Surrogate-model predictions

At the ML-estimated r²SCAN+rVV10 level, TiAl (101) on a LaInO$_{3}$ (100) (orthorhombic perovskite type) substrate (remark: this method failed a lab check: a work of adhesion's change between two substrates) shows a work of separation of 2.73 J/m².

According to ML-estimated r²SCAN+rVV10, P42/mnm MoO2(101) on I-42d CuAlSe2(103) (remark: this method failed a lab check: work of separation) has a work of separation of 1.62 J/m².

At the ML-estimated r²SCAN+rVV10 level, a Pm$\bar{3}$m BaMoO$_{3}$ (111)/Pm$\bar{3}$m SrTl (111) junction shows a work of separation of 2.09 J/m².

At the ML-estimated r²SCAN+rVV10 level, an Im$\bar{3}$m V (110)/Pbcn Rh$_{2}$O$_{3}$ (001) junction (remark: this method failed a lab check: work of separation) shows a work of separation of 5.96 J/m².

According to ML-estimated r²SCAN+rVV10, a P6/mmm YCu$_{5}$ (10$\bar{1}$0)/Fm$\bar{3}$m Cs$_{2}$TeBr$_{6}$ (100) junction (remark: this method failed a lab check: work of separation) has a work of separation of 0.42 J/m².

According to ML-estimated r²SCAN+rVV10, P63/mmc NbSe2(0001) on P63/mmc InGaO3(10-10) (remark: this method failed a lab check: work of separation) has a work of separation of 0.39 J/m².

At the ML-estimated r²SCAN+rVV10 level, Cu (111) on an AlN (11$\bar{2}$0) (wurtzite type) substrate (remark: this method failed its lab check) shows a work of separation of 1.8 J/m².

At the ML-estimated r²SCAN+rVV10 level, Y (0001) on a N-ended TaN (0001) (tungsten carbide structure) substrate (remark: this method has passed no lab check, and failed one on pairs that react) shows a work of separation of 6.45 J/m².

According to ML-estimated r²SCAN+rVV10, an I4$_{1}$/a BaWO$_{4}$ (112)/P4/nmm BiOCl (001) junction has a work of separation of 0.44 J/m².

According to ML-estimated r²SCAN+rVV10, P21/c Pt5Se4(001) on Fm-3m YB12(110) has a work of separation of 2.03 J/m².

According to ML-estimated r²SCAN+rVV10, Im-3m Mo(110) on Pnma GeS(100) (remark: this method failed a lab check: work of separation) has a work of separation of 2.06 J/m².

According to ML-estimated r²SCAN+rVV10, a P6/mmm YCu$_{5}$ (10$\bar{1}$0)/C2/c BiVO$_{4}$ (010) junction (remark: this method failed a lab check: work of separation) has a work of separation of 2.1 J/m².